Q: What does ML-DFT (r2SCAN) give for Au3AgIn3Sr2Ba3 (P4/mbm, no. 127)?
A: The predicted Eg is 0.00 eV.

Q: What does ML-DFT (r2SCAN) give for the (0001) surface of Zr5Cd2F8Bi (P3m1)?
A: The surface energy γ is 0.09 J/m^2.

Task: estimate the ML-r2SCAN+rVV10 result for a F-43m ScNiBi(100)/F-43m GaAs(110) stack (remark: this method failed a lab check).
Answer: separation work 1.32 J/m^2

Q: What does ML-r2SCAN+rVV10 give for BaZnSnSe4 (P4mm)?
A: The shear modulus μ is 15.9 GPa.

Task: estimate the ML-r2SCAN+rVV10 result for a dilute Rh solute in C (P63/mmc).
Answer: ΔH_sol (elemental solute reference) 5.53 eV

Task: estimate the ML-DFT (r2SCAN) result for Ir7Fe5 (C2/m, no. 12).
Answer: predicted Eg 0.00 eV

Task: estimate the ML-r2SCAN+U result for Ta2TiO7 (C2/m, no. 12) (remark: without LO-TO splitting).
Answer: highest phonon wavenumber at q = 0 (without LO–TO splitting) 961 1/cm

Q: What does ML-r2SCAN+U give for Mg2Gd2O5 (Cmcm, no. 63)?
A: The predicted Eg is 3.94 eV.